A fitted model's guesses for real and hypothetical materials (not calculations).

Calculations on Br on Se's site in Cu2MgSiSe4 in Pmn21 (in the growth that favours it most) with ML-r2SCAN with HSE06 band edges (remark: further charges may be stable) yield a formation energy with Fermi level at valence band top (charge -1) of 3.57 eV.
With ML-r2SCAN with HSE06 band edges, we obtain for H at an interstitial site in Sm2O2Te in I4/mmm (in the growth that favours it most) (remark: further charges may be stable) a formation energy with Fermi level at valence band top (charge -1) of 2.65 eV.
Calculations on substitutional Sb on the Si site in Ag2SiTe2Se in Cmc21 (in the growth that favours it most) with ML-r2SCAN+rVV10 with HSE06 band edges (remark: further charges may be stable) yield a formation energy with Fermi level at valence band top (charge -1) of 1.30 eV.
With ML-r2SCAN with HSE06 band edges, we obtain for substitutional Ru on the As site in CaGa2As2 in R-3m (in the growth that favours it most) (remark: further charges may be stable) a formation energy with Fermi level at valence band top (charge -1) of 1.65 eV.
Calculations on H at an interstitial site in Zn2V2O7 in C2/c (in the growth that favours it most) with ML-r2SCAN with HSE06 band edges (remark: further charges may be stable) yield a formation energy with Fermi level at valence band top (charge -1) of 5.36 eV.
Calculations on substitutional Sn on the As site in BaAs in P-62m (in the growth that favours it most) with ML-r2SCAN+rVV10 with HSE06 band edges (remark: further charges may be stable) yield a formation energy with Fermi level at valence band top (charge -1) of 2.36 eV.
With ML-r2SCAN+rVV10 with HSE06 band edges, we obtain for substitutional Cl on the S site in P2S7 in P21/c (in the growth that favours it most) (remark: further charges may be stable) a formation energy with Fermi level at valence band top (charge -1) of 3.07 eV.
Calculations on substitutional N on the Te site in Ag2ZnGeTe2Se2 in C2 (in the growth that favours it most) with ML-r2SCAN+rVV10 with HSE06 band edges (remark: further charges may be stable) yield a formation energy with Fermi level at valence band top (charge -1) of 3.33 eV.